crystal & symmetry & case & theory & remark & result \\
\hline
Hf2Ga3/AlGaAs2(110) interface & - & - & ML-r2SCAN with HSE06 band edges & this method failed a lab check & n-type barrier height 0.8 eV \\
palladium thiophosphate & P-3m1 & Li interstitial (Li_i), in the growth that favours it most & ML-r2SCAN+rVV10 with HSE06 band edges & further charges may be stable & formation energy for EF in the middle of the band gap 0.7 eV \\
BGa4As5 & Cmc21 & (100) surface & ML-DFT (r2SCAN) & - & surface energy per unit area 0.6 J m-2 \\
Li4Sr2MgGe2N6 & C2/m & - & ML-DFT (r2SCAN) & - & clamped-ion dielectric permittivity ε(∞) 4.8 \\